Machine-learning estimates, not calculations

Q: What does estimated HSE06 give for a complex of a Ca atom occupying an In site and Si at an In site in bixbyite In2O3?
A: The energy released by the reaction Ca_In(+1) + Si_In(+1) → Ca_In–Si_In(+2) is 0.77 eV.